Estimates for ideal, clean interfaces

Be (0001) [P63/mmc] deposited on HfMo2 (100) [Fd-3m] / estimated r2SCAN+rVV10 / work of interfacial separation 3.8 J/m2